Estimated by a model fitted to DFT

At the surrogate r2SCAN+rVV10 level, orthorhombic Nb3B4(001) on marcasite-type NiSb2(101) shows a work of separation of 2.8 J/m².
At the surrogate r2SCAN+rVV10 level, cubic ScPt3(100) on hexagonal LiPd(10-10) shows a work of separation of 3.5 J/m².
According to surrogate r2SCAN+rVV10, cubic Laves phase ScNi2(110) on rhombohedral SrCN2(01-12) (remark: this method failed a lab check: work of separation) has a work of separation of 1.5 J/m².
At the surrogate r2SCAN+rVV10 level, Pm-3m MgPd(110) on P-6m2 WC(11-20) shows a work of separation of 2.9 J/m².